The numbers that follow are not calculations or measurements: all are machine-learned estimates of what the specified method would give. Some random noise has been added.

Using ML-predicted r2SCAN meta-GGA, we find that the relaxed film-substrate work of separation for a film of Cu(111) on TiSi-terminated Ti₅Si₃(101̄1) with an amount of H equivalent to 0.43 ML at the interface (remark: not checked against measurements) is about 2.1 J m-2.
For the Cr(110)/Si₂N₂O(110) stack with an amount of O equivalent to 0.79 ML between the layers (remark: this method failed its lab check), we find the ML-predicted r2SCAN+rVV10 separation energy per unit area (after relaxation, impurity kept on the side that minimizes the energy) to be 1.3 J m-2.
The ML-predicted r2SCAN meta-GGA number for the relaxed work of separation (impurity left on the energetically preferred surface) of the Bi(0001)/Ti₂N(101) junction incorporating F at an areal density of 7.9 nm^-2 (remark: not checked against measurements) is about 0.08 J m-2.
As for the In(101)/Al-terminated AlB₂(0001) interface after the addition of 12.9 Cl atoms per square nanometre (remark: not checked against measurements), the relaxed separation energy per unit area with ML-predicted r2SCAN meta-GGA comes out at 0.0 J m-2.
Our ML-predicted r2SCAN+rVV10 estimate of the relaxed separation work (lower of the values for leaving the impurity on the film or on the substrate) for an interface holding O impurities at 2.6e14 cm⁻² between Bi(0001) and WO₃(1̄01) (remark: this method failed a lab check: a work of adhesion's change between two substrates) is 0.3 J m-2.
Property: relaxed interfacial work of separation; system: Bi(0001) bonded to tetragonal zirconia-structured ZrO₂(101) with 8.1e14 atoms/cm² of Mn in between (remark: not checked against measurements); ML-predicted r2SCAN meta-GGA value: 0.4 J m-2.
The entry for YAlO₃(100) covered first with S at an areal density of 5.3 nm^-2 and then with RuAl(110) (remark: this method failed a lab check: a work of adhesion's change between two substrates) records the ML-predicted r2SCAN+rVV10 relaxed separation energy per unit area as 0.66 J m-2.
The entry for Pt₃Sn(111) on O-terminated PdCoO₂(0001) with O at an areal density of 9.0 nm^-2 where the two meet (remark: not checked against measurements) records the ML-predicted r2SCAN meta-GGA relaxed film-substrate work of separation as 0.8 J m-2.
